Machine-learning estimates, not calculations

Formula	Case	Method	Pair binding energy for neutral defects (energy released on pairing) [eV]
monoclinic hafnium dioxide	molybdenum dopant on a hafnium site neighboring a sodium interstitial defect	surrogate HSE06	1.47